In place of calculations or measurements, all entries below give a machine-learned model's estimate of what the named method would yield. Some random noise has been added.

With ML-r²SCAN, the interface segregation energy for the TaB2 (AlB2 type)/Si(110) interface with interstitial Cl (remark: an idealized interface) is about -1.2 eV.
Note that the ML-r²SCAN work of adhesion (energy per area to part the interface into relaxed surfaces, leaving the impurity where the energy is lower) for In(101) bonded to Al-ended γ-LiAlO2-structured LiAlO2(101) with an amount of O equivalent to 0.89 ML in between (remark: not checked against measurements) is about 2.02 J m⁻².
Turning to Au on Ge's site next to interstitial Pd in zinc-blende SiGe (F-43m, an ordered alloy), the ML-HSE06 complex binding energy (neutral defects, positive if bound) amounts to about 1.5 eV.
With exchange and correlation described by ML-HSE06, the E_bind for neutral defects (energy cost of separating the pair) for the Zr_i–Si_Ca center in fluorite CaF2 is about 1.01 eV.
With exchange and correlation described by ML-r2SCAN+rVV10, the relaxed separation work for Sn(100) on α-MoB-structured WB(110) with 8.9 atoms of H per square nanometre between them (remark: this method has passed no lab check, and failed one on pairs that react) is 0.8 J m⁻².
Question: For the Ni(111)/TaN(001) (rock salt type) boundary decorated with 6.2 atoms of B per square nanometre (remark: this method has passed no lab check, and failed one on pairs that react), what is the relaxed work of adhesion in ML-r2SCAN+rVV10? Answer: 3.74 J m⁻².
ML-r²SCAN puts the segregation energy (minimum dopant energy over interface sites minus its energy within the semiconductor) for S on a host lattice site at the interface that SiGe(001) forms with a-Dy0.9Si0.1O1.55 (remark: an idealized interface; a learned potential made the glass) at -0.9 eV.
For the association energy (energy released on pairing) for neutral pair from neutral constituents of the molybdenum-zinc pair (Mo_Zn–Zn_i) in zinc(II) oxide (ZnO), ML-HSE06 yields 0.0 eV.
Based on ML-HSE06, the Eb (neutral defects, isolated defects minus complex) for O on Ge's site next to interstitial Pt in zinc-blende SiGe (F-43m, an ordered alloy) is estimated at about 2.2 eV.
With ML-HSE06, the pairing energy for neutral pair from neutral constituents (isolated defects minus complex) for Sn replacing Ga paired with Y replacing Ga in GaP is 0.2 eV.
Property: binding energy (positive if they attract) (between neutral defects); system: the oxygen-germanium pair (O(i)–Ge(Ti)) in antiferrodistortive SrTiO3; ML-HSE06 value: 0.16 eV.
In the case of Ba on Ga's site next to Re on Ga's site in wurtzite GaN (P63mc), the association energy (isolated defects minus complex) for neutral pair from neutral constituents from ML-HSE06 is about 1.4 eV.
The ML-r²SCAN functional places the minimum segregation energy (interface minus semiconductor interior, at the most favourable site) for an interstitial Co atom placed at the CuAl (relaxed from COD 9017528)-on-SiGe(110) interface (remark: an idealized interface) at -2.37 eV.
Density functional theory with ML-HSE06 puts the association energy (neutral pair from neutral constituents, positive = bound) for a vacancy of F next to Te on F's site in CaF2 (Fm-3m) at about 4.1 eV.
The ML-r²SCAN value of the segregation energy (final minus initial energy as the dopant leaves the semiconductor interior for the best interface site) for Mn at an interstitial site where Pd3Sn meets SiGe(110) (remark: an idealized interface) is -2.4 eV.
Result for a pair made of Cu at an interstitial site and a Pd-on-Si substitution (Cu_i–Pd_Si) in zincblende Si0.5Ge0.5 (modeled as an ordered alloy), ML-HSE06 level, binding energy E_b (energy cost of separating the pair) for neutral pair from neutral constituents: 1.97 eV.
